Within ML-r²SCAN+rVV10, strontium peroxide (001) (I4/mmm) covered by titanium nitride (100) (Fm-3m) (remark: this method failed a lab check) is found to have an ideal work of separation of 2.22 J m-2.
chromium aluminum carbide (10-10) (P6_3/mmc) covered by yttrium sesquicarbide (110) (I-43d) was studied in ML-r²SCAN+rVV10 (remark: this method failed a lab check), where its ideal work of separation equals 2.04 J m-2.
Within ML-r²SCAN+rVV10, barium hydride iodide (001) (P4/nmm) covered by CaIn2P2(10-12) (P6_3/mmc) (remark: this method failed a lab check) is found to have an ideal work of separation of 0.39 J m-2.
cobalt aluminate (110) (Fd-3m) covered by BaB2Se6(001) (Cmce) was studied in ML-r²SCAN+rVV10 (remark: this method failed a lab check), where its ideal work of separation equals 0.58 J m-2.
Within ML-r²SCAN+rVV10, P4/mmm CoPt(101) on Fm-3m CaO(100) (remark: this method failed a lab check) is found to have an ideal work of separation of 1.10 J m-2.
Within ML-r²SCAN+rVV10, SrGa4O7(100) (C2/c) covered by SrSn2As2(0001) (R-3m) (remark: this method failed a lab check) is found to have an ideal work of separation of 1.07 J m-2.
silicon carbide (110) (F-43m) covered by MnIr(112) (P4/mmm) was studied in ML-r²SCAN+rVV10 (remark: this method failed a lab check), where its ideal work of separation equals 3.65 J m-2.
germanium monosulfide (001) (Pnma) covered by platinum diselenide (0001) (P-3m1) was studied in ML-r²SCAN+rVV10 (remark: this method failed a lab check), where its ideal work of separation equals 0.32 J m-2.
Within ML-r²SCAN+rVV10, V3B4(110) (Immm) covered by Ba3P2O8(0001) (R-3m) (remark: this method failed a lab check) is found to have an ideal work of separation of 0.67 J m-2.
KLaO2(10-14) (R-3m) covered by cadmium selenide (111)A (F-43m), coincidence cell 2 was studied in ML-r²SCAN+rVV10 (remark: this method failed a lab check), where its ideal work of separation equals 0.69 J m-2.
Within ML-r²SCAN+rVV10, Fm-3m NaF(100) on P4/nmm BaHfN2(001) (remark: this method failed a lab check) is found to have an ideal work of separation of 0.44 J m-2.
gallium phosphide (110) (F-43m) covered by Y4C5(100) (Pbam) was studied in ML-r²SCAN+rVV10 (remark: this method failed a lab check), where its ideal work of separation equals 1.50 J m-2.